Machine-learning estimates, not calculations

1. I4/mcm W2B(001) on Pm-3m TbMg(100): ML-estimated r2SCAN+rVV10 work of interfacial separation 4.13 J/m2
2. Cmc21 Bi2GeO5(110) on Fm-3m NaCl(100): ML-estimated r2SCAN+rVV10 work of interfacial separation 0.24 J/m2
3. P4/mbm Hf3Si2(100) on Fm-3m RbBr(110): ML-estimated r2SCAN+rVV10 (remark: this method failed a lab check: work of separation) work of interfacial separation 0.91 J/m2
4. Li(110) on TaN-ended TaN(11−21) (ε-TaN structure): ML-estimated r2SCAN+rVV10 (remark: this method has passed no lab check, and failed one on pairs that react) work of separation (WoS) 2.18 J/m2
5. cubic SrMg(110)/cubic Ag(111) interface: ML-estimated r2SCAN+rVV10 work of interfacial separation 1.75 J/m2
6. Pn-3m Cu2O(110) on F-43m ZrCoBi(100): ML-estimated r2SCAN+rVV10 work of interfacial separation 2.13 J/m2
7. Sr(001) on top of YVO4(110): ML-estimated r2SCAN+rVV10 (remark: this method failed a lab check: a work of adhesion's change between two substrates) work of separation (WoS) 1.08 J/m2
8. TiSi2(001) [Cmcm]/cubic Al(100) interface: ML-estimated r2SCAN+rVV10 work of interfacial separation 2.38 J/m2
9. monoclinic MoO2(100)/tetragonal V3B2(100) interface: ML-estimated r2SCAN+rVV10 work of interfacial separation 3.12 J/m2
10. cubic BeS(110)/orthorhombic Sr2Nb2O7(010) interface: ML-estimated r2SCAN+rVV10 work of interfacial separation 0.32 J/m2
11. I41/a BaWO4(001) on Fm-3m Ar(100): ML-estimated r2SCAN+rVV10 work of interfacial separation 0.16 J/m2
12. orthorhombic NiGe(001)/hexagonal BaAg5(11-21) interface: ML-estimated r2SCAN+rVV10 work of interfacial separation 2.03 J/m2
13. Pd(111) on GeO2(101) (rutile structure): ML-estimated r2SCAN+rVV10 (remark: this method failed a lab check: a work of adhesion's change between two substrates) work of separation (WoS) 1.29 J/m2
14. cubic NiSi2(111)/orthorhombic AuSn4(001) interface: ML-estimated r2SCAN+rVV10 work of interfacial separation 1.43 J/m2
15. Sr(111) on Ta2O5(100) (B-type pentoxide structure): ML-estimated r2SCAN+rVV10 (remark: this method failed a lab check: a work of adhesion's change between two substrates) work of separation (WoS) 1.35 J/m2
16. cubic Al(111)/tetragonal CuGaSe2(101) interface: ML-estimated r2SCAN+rVV10 (remark: this method failed a lab check: work of separation) work of interfacial separation 0.9 J/m2
17. orthorhombic Sc2Te3(001)/orthorhombic LaYO3(100) interface: ML-estimated r2SCAN+rVV10 work of interfacial separation 1.42 J/m2
18. Ga(010) on ZrO2(101) (tetragonal zirconia structure): ML-estimated r2SCAN+rVV10 (remark: this method failed a lab check: a work of adhesion's change between two substrates) work of separation (WoS) 0.63 J/m2
19. hexagonal Cr2AlC(0001)/triclinic Mg2V2O7(001) interface: ML-estimated r2SCAN+rVV10 (remark: this method failed a lab check: work of separation) work of interfacial separation 1.93 J/m2
20. cubic VH2(111)/hexagonal ZrNi3(0001) interface: ML-estimated r2SCAN+rVV10 work of interfacial separation 3.16 J/m2
21. hexagonal Co(10-11)/cubic Na(111) interface: ML-estimated r2SCAN+rVV10 work of interfacial separation 1.49 J/m2
22. trigonal Ta2C(0001)/hexagonal MoSe2(0001) interface: ML-estimated r2SCAN+rVV10 (remark: this method failed a lab check: work of separation) work of interfacial separation 1.5 J/m2
23. tetragonal HfSiS(001)/cubic NaF(100) interface: ML-estimated r2SCAN+rVV10 (remark: this method failed a lab check: work of separation) work of interfacial separation 0.28 J/m2
24. hexagonal Zr(0001)/tetragonal Cr5B3(001) interface: ML-estimated r2SCAN+rVV10 work of interfacial separation 4.92 J/m2